Estimates, from a fitted model

Each compound, then its ML-estimated forbidden gap [eV]
Sn₀.₉₆In₀.₀₄S, 1.09
potassium tetraselenotungstate (K₂WSe₄), 1.94
NaP₀.₆As₀.₄F₆, 7.14
CaV₂SeO₈, 2.65
NbCu₂.₉₁Ag₀.₀₉Se₂S₂, 2.28
C2NO2F, 5.07
Li₂SrTe₄Sn, 1.13
Cs₂SnI₅.₁₇Cl₀.₈₃, 1.38
AlK6Sb3, 1.02
AgSb(ZrS3)2, 1.50
bismuth mononitride (BiN), 0.41
KAsPtO5, 2.22
RbSbH₂O₄, 4.01
Ta₃CuO₈, 2.22
Y₂BrFO₂, 5.95
Ta₂GeO₆, 2.94
selane (H₂Se), 4.24
Cs₂Zn₃Se₄, 3.19
Na₁.₇₅K₀.₂₅O (R-3m, #166), 3.46
CeTlS2, 1.89
Lu₀.₆₁Yb₀.₃₉VO₄, 3.62
Ba₂CaLaP₃, 1.01
Mn₀.₉Zn₀.₁CS₃, 3.05
Cd₀.₀₈Ca₀.₉₂O, 5.95